Machine-learning estimates, not calculations

compound & symmetry & case & theory & result \\
\hline
monoclinic HfO2 & - & interstitial N immediately neighbouring a single La atom replacing Hf & ML-HSE06 & binding energy (Fermi level at the conduction band's bottom) -0.17 eV \\
3C-SiC & F-43m & one Be atom in place of a host C atom adjacent to B on the Si sublattice & estimated HSE06 & neutral-state association energy 2.14 eV \\
silicon & - & Ag_Si-S_Si pair & ML-HSE06 & binding energy evaluated at the conduction band's bottom 2.25 eV \\
β-Ga2O3 & - & F in place of one O atom paired with Te at an O site & ML-HSE06 & binding energy evaluated at the conduction band's bottom 0.3 eV \\